Estimated by a model fitted to DFT

crystal & symmetry & system & functional & migration barrier [eV] \\
\hline
ZrSiO4 & I41/amd & Br migration by the interstitial mechanism, zircon-type, charge +1 & estimated r2SCAN & 0.28 \\
zinc-blende gallium monoarsenide & F-43m, No. 216 & interstitial F ($\mathrm{F_{i}}$) diffusion, q = +1 & ML-predicted r2SCAN & 1.25 \\